Estimates from a network trained on simulations for possibly hypothetical materials:

Calculations on P63/mmc WS2(0001) on Pm-3m BaSnO3(100) with ML-r²SCAN+rVV10 (remark: this method failed a lab check) yield a work of separation of 0.52 J m⁻².
With ML-r²SCAN+rVV10, we obtain for AgAs3Se4Si3 (Cc, #9) a mh of 0.93 m_e.
With ML-r²SCAN+rVV10, we obtain for glassy Se54Ge19Sb19Ga8 (remark: a learned potential made the glass) a density ρ of 4.96 g/cm^3.
With ML-r2SCAN meta-GGA, we obtain for CaO9Sr3TiW (P6_3mc, #186) a mh of 3.01 m_e.
Calculations on the ZrO2–crystalline TiAlN2 interface, interfacial oxygen 2 nm⁻² with ML-r2SCAN meta-GGA (remark: a learned potential made the glass; this method failed a lab check) yield an effective work function (EWF) of 3.81 eV.
Calculations on the neutral point defect V_C in C3Ca2Mo2 (C2/m, #12) (C-rich regime) with ML-r2SCAN meta-GGA yield a defect formation enthalpy ΔHf of 1.39 eV.
With ML-HSE06 hybrid DFT, we obtain for amorphous Al55Si35Sc10 oxynitride with 5% N (remark: a learned potential made the glass) a predicted electronic gap counting tail states of 4.97 eV.
With ML-r2SCAN meta-GGA, we obtain for Co14Ga2Pt3Rh19 (P-3m1, #164) a room-temperature resistivity of 13.1 μΩ cm.
Calculations on O23Sn10TeTlV (C2/c, #15) with ML-r2SCAN meta-GGA yield a conduction-band effective mass of 0.48 m_e.
Calculations on the AlFe3Ir2Sr4(0001) surface (R-3m, #166) with ML-RPBE yield a H adsorption energy (RPBE) of -0.48 eV.
Calculations on rock salt-structured BaO (001) with an Al (111) overlayer with ML-r²SCAN+rVV10 with HSE06 band edges yield an n-SBH of 0.36 eV.
With an ML model of a dielectric-dependent hybrid + spin-orbit coupling, we obtain for BiAl0.75Sc0.25O3/LaAlO3 on LaAl0.75Sc0.25O3(001) (remark: this method failed a lab check) a conduction band offset Ec(second layer) − Ec(first layer) of 1.44 eV.
Calculations on Mg7N9NbSi2 (C2/m, #12) with ML-r2SCAN meta-GGA yield an εs of 29.1.
With ML-HSE06 hybrid DFT, we obtain for ClK7O12 (R-3, #148) a predicted bandgap energy of 1.66 eV.
Calculations on AcUO4 (P-1) with ML-r²SCAN+U yield a formation energy of -3.68 eV per atom.
With ML-r²SCAN+rVV10 with HSE06 band edges, we obtain for the point defect Co_Ge in Ag4GeTe3 (Cc, #9) (remark: further charges may be stable) an E(0/-1) - E_VBM of 0.38 eV.
Calculations on the interface of Ga0.5In0.5As with GaSb0.6875As0.3125 (substrate: GaSb(001)) with ML-HSE06 + spin-orbit coupling (remark: this method failed a lab check) yield a conduction band offset Ec(second layer) − Ec(first layer) of 0.45 eV.
Calculations on the (001) surface of BaIrBi2 (Cmcm) with ML-RPBE yield an OH adsorption energy (RPBE) of -0.46 eV.
Calculations on Ni2Ti (Cmme, #67) with ML-r2SCAN meta-GGA yield a shear elastic modulus of 54 GPa.
With ML-HSE06 + spin-orbit coupling, we obtain for GaAs0.1875Sb0.8125/In0.4375Ga0.5625As on InP(110) (remark: this method failed a lab check) a conduction band offset Ec(second layer) − Ec(first layer) of -0.70 eV.
Calculations on glassy S64As26Sb10 with an ML model of a learned potential yield a density ρ of 3.16 g/cm^3.
Calculations on CrF5Sc (P4/nmm, #129) with ML-HSE06 hybrid DFT yield a high-frequency dielectric constant ε∞ of 2.19.
With ML-r²SCAN+rVV10, we obtain for glassy Sr0.64La0.36OxNy (N/(N+O) = 0.09) (remark: a learned potential made the glass) a density ρ of 5.06 g/cm^3.
Calculations on the HfO2–LaNi interface with ML-r2SCAN meta-GGA (remark: a learned potential made the glass; this method failed a lab check) yield an effective work function (EWF) of 3.33 eV.